Estimates, from a fitted model

# ML-estimated energy gap [eV]; ML-estimated indentation hardness [HV]; ML-estimated characteristic Debye temperature [K]
Mn1.63Ni1.37TeO6 (R-3, No. 148): 2.34 770 461
Na2Sr0.92Ba0.08SnS4: 3.12 180 251
Ga2Cs2SiSe6: 2.74 200 157
GaSb0.82As0.18: 0.64 480 280
Mg0.95Zn0.05LiSe: 2.76 200 336
Cs0.98Rb0.02Sb2S4: 2.03 70 173
AgHg1.96Cd0.04GaTe4: 0.36 90 152
Sr0.62Ba1.38ZnWO6 (I4/m, No. 87): 3.62 800 345